Neural-network predictions for materials that may not exist (not first-principles results)

With ML-r2SCAN+rVV10, we obtain for MnBe2Ga2P4 (space group Cm) a formation energy from the elements of -0.4 eV atom⁻¹.
With ML-HSE06, we obtain for K2WO3(TeO3) (space group P213) a formation energy from the elements of -1.8 eV atom⁻¹.
With ML-HSE06, we obtain for CdHgSi3P5 (space group C2) a formation energy from the elements of -0.2 eV atom⁻¹.
With ML-r2SCAN, we obtain for the magnesium zinc cadmium nitride Mg8Zn3CdN8 (space group R3) a formation energy from the elements of -0.6 eV atom⁻¹.
Calculations on Mg3YTi2 intermetallic (space group Ibam) with ML-r2SCAN yield a formation energy from the elements of 0.1 eV atom⁻¹.
Calculations on the potassium phosphide KP5 (space group Pmc2_1) with ML-r2SCAN+rVV10 yield a formation energy from the elements of -0.3 eV atom⁻¹.
With ML-r2SCAN, we obtain for Ca6MgIn intermetallic (space group I4/mmm) a formation energy from the elements of -0.1 eV atom⁻¹.
Calculations on Hg5TeS4 (space group I-4) with ML-r2SCAN+rVV10 yield a formation energy from the elements of -0.2 eV atom⁻¹.
With ML-r2SCAN, we obtain for NiZn2Al intermetallic (space group P2_1/m) a formation energy from the elements of -0.3 eV atom⁻¹.
With ML-r2SCAN+D4, we obtain for Si2Te (space group Cmcm) a formation energy from the elements of 0.0 eV atom⁻¹.
With ML-r2SCAN, we obtain for GdRu2SiC (space group Cmcm) a formation energy from the elements of -0.6 eV atom⁻¹.
With ML-r2SCAN, we obtain for Y14Hf14Mg7ReMo (space group P4/nmm) a formation energy from the elements of 0.0 eV atom⁻¹.
With ML-r2SCAN+rVV10, we obtain for SnGe2Se2O (space group Cmc2_1) a formation energy from the elements of -0.6 eV atom⁻¹.
Calculations on CaB2C14 (space group Cm) with ML-PBEsol yield a formation energy from the elements of -0.1 eV atom⁻¹.
Calculations on the molybdenum cobalt phosphide Mo3CoP4 (space group Imm2) with ML-r2SCAN+rVV10 yield a formation energy from the elements of -0.6 eV atom⁻¹.
Calculations on the magnesium cadmium oxide Mg2CdO3 (space group Pbcn) with ML-r2SCAN+rVV10 yield a formation energy from the elements of -2.4 eV atom⁻¹.